These calculated values have been blurred a little, so none is exact.

Going by approximate dielectric-dependent hybrid with spin–orbit coupling, the valence band offset of Sr0.5Pb0.5Ti0.75Ge0.25O3 with respect to KTaO3 for Sr0.5Pb0.5Ti0.75Ge0.25O3/KTaO3 (substrate: SrTiO3(001)) should be 1.15 eV.
For the valence band offset of Zn0.25Cd0.5625Mg0.1875Se with respect to MgSe for Zn0.25Cd0.5625Mg0.1875Se/MgSe on InP(001), the approximate HSE06 with spin–orbit coupling value is about 0.47 eV.
We consider In0.1875Al0.1875Ga0.625Sb/InxGa1−xSb (x = 0.1875) (substrate: In0.1875Ga0.8125Sb(001)), for which the approximate HSE06 with spin–orbit coupling valence band offset of In0.1875Al0.1875Ga0.625Sb with respect to In0.1875Ga0.8125Sb is -0.15 eV.
If approximate dielectric-dependent hybrid with spin–orbit coupling is used for La0.5Y0.5GaO3/LaAlO3 on LaAlO3(001), the resulting valence band offset of La0.5Y0.5GaO3 with respect to LaAlO3 is -0.2 eV.
The table lists the approximate HSE06 with spin–orbit coupling valence band offset of Si0.3125Ge0.6875 with respect to Si0.125Ge0.875 for Si1−xGex (x = 0.6875)/Si1−xGex (x = 0.875) (substrate: Ge(110)) as -0.1 eV.
The approximate HSE06 with spin–orbit coupling valence band offset of AlAs0.5625Sb0.4375 with respect to In0.5625Ga0.4375As for AlAs1−xSbx (x = 0.4375)/InxGa1−xAs (x = 0.5625) (substrate: InP(001)) is 0.0 eV.
What does approximate HSE06 with spin–orbit coupling give for the valence band offset of AlAs0.875P0.125 with respect to Ge of AlAs0.875P0.125/Ge on Ge(110)? -1.35 eV.
Here the valence band offset of In0.3125Al0.5625Ga0.125As with respect to In0.625Ga0.375As0.875P0.125 for In0.3125Al0.5625Ga0.125As/In0.625Ga0.375As0.875P0.125 (substrate: AlAs0.6875Sb0.3125(001)) is given by approximate HSE06 with spin–orbit coupling as -0.41 eV.
Within the approximate HSE06 with spin–orbit coupling approximation, the valence band offset of GaAs0.8125P0.1875 with respect to Al0.375Ga0.625As0.875P0.125 for GaAs1−xPx (x = 0.1875)/Al0.375Ga0.625As0.875P0.125 (substrate: GaAs0.875Sb0.125(001)) takes the value about 0.26 eV.
Here the valence band offset of Al0.125Ga0.875As0.5P0.5 with respect to Al0.3125Ga0.6875As for Al0.125Ga0.875As0.5P0.5/AlxGa1−xAs (x = 0.3125) (substrate: GaAs(001)) is given by approximate HSE06 with spin–orbit coupling as about 0.19 eV.
Next is HgxZn1−xSe (x = 0.125)/MgS1−xSex (x = 0.1875) (substrate: MgS(001)), where approximate HSE06 with spin–orbit coupling puts the valence band offset of Hg0.125Zn0.875Se with respect to MgS0.8125Se0.1875 at about 1.60 eV.
For a system consisting of InAs1−xSbx (x = 0.8125)/In0.6875Al0.3125As0.0625Sb0.9375 (substrate: InAs0.1875Sb0.8125(001)) (remark: a layer has next to no gap), the approximate HSE06 with spin–orbit coupling valence band offset of InAs0.1875Sb0.8125 with respect to In0.6875Al0.3125As0.0625Sb0.9375 is about 0.07 eV.
